CaCu2O4 [Cmmm] (temperature: 300) was studied in ML-r²SCAN, where its Tr(κL)/3 of the isotopically pure material at 300 K (BTE, r2SCAN functional) equals 17.8 W/m-K.
Within ML-r2SCAN+rVV10, CdGa2SnAs4 [P-4c2] is found to have a Tr(κL)/3 of the isotopically pure material at 300 K (BTE, r2SCAN functional) of 13.4 W/m-K.
Within ML-r2SCAN+U, Cd2MnSbO6 [C2/m] (at 300 K) is found to have an isotopically pure lattice thermal conductivity of 4.9 W/m-K.
Within ML-r²SCAN, LaNb3S6 [No. 193] (at T = 300 K) is found to have an isotopically pure lattice thermal conductivity of 9.7 W/m-K.
scandium(III) sulfide [No. 62] (at T = 300 K) was studied in ML-r²SCAN, where its isotopically pure lattice thermal conductivity equals 3.4 W/m-K.
Ba2CuMoO6 [I422] (at 300 K) was studied in ML-r²SCAN, where its isotopically pure lattice thermal conductivity equals 3.08 W/m-K.
Within ML-r2SCAN+rVV10, BaSrCd2Te2O2 [No. 15] (temperature: 300) is found to have a Tr(κL)/3 of the isotopically pure material at 300 K (BTE, r2SCAN functional) of 1.61 W/m-K.
Sr4Al3RhO10 [P42/n] (at 300 K) was studied in ML-r²SCAN, where its isotopically pure lattice thermal conductivity equals 2.75 W/m-K.
Within ML-r2SCAN+rVV10, ordered ZnSb0.5As0.5 [No. 29] is found to have a Tr(κL)/3 of the isotopically pure material at 300 K (BTE, r2SCAN functional) of 1.78 W/m-K.
YMnN2 [Pmmn] (at 300 K) was studied in ML-r²SCAN, where its isotopically pure lattice thermal conductivity equals 13.0 W/m-K.
Within ML-r²SCAN, RhAsS [No. 29] (at T = 300 K) is found to have an isotopically pure lattice thermal conductivity of 29.3 W/m-K.
Within ML-r²SCAN, GdAgSeS [No. 14] (at T = 300 K) is found to have an isotopically pure lattice thermal conductivity of 1.01 W/m-K.